formula & symmetry & case & method & remark & result \\
\hline
ErGa$_3$/Ge(001) & - & - & ML-r2SCAN with HSE06 band edges & this method failed a lab check; 4f levels left out & Schottky barrier height for electrons 0.30 eV \\
magnesium pyrovanadate & C2/c & - & ML-r²SCAN & - & mean linear CTE at 300 K 2.8 ppm/°C \\
Ba$_2$GeSe$_3$ & Immm & - & ML-HSE & - & predicted bandgap energy 1.84 eV \\
BeGeAs$_2$ & I$\bar{4}$2d & H interstitial & an ML model of the study of a defect (r2SCAN, against HSE06's band edges) & further charges may be stable & formation energy of the defect with the Fermi level at mid-gap, under growth conditions that favour it 2.16 eV \\
Os(0001)/LiTaO$_3$(11$\bar{2}$0) (lithium niobate structure) interface & - & - & ML-r2SCAN+rVV10 with HSE06 band edges & - & Schottky barrier height for electrons 1.81 eV \\
Cs$_3$Ag(PO$_4$)$_2$ & P$\bar{1}$ & - & ML-r²SCAN & - & effective mass of holes 9.2 m₀ \\
MgCu2-type YNi$_2$(110)/β-BaO$_2$H$_2$(10$\bar{1}$) stack & - & - & ML-r2SCAN+rVV10 & this method failed a lab check & interfacial work of separation 1.57 J m-2 \\
K$_4$Mo$_3$W$_9$N$_{18}$ & Cm & - & ML-r²SCAN & - & elastic shear modulus 106 GPa \\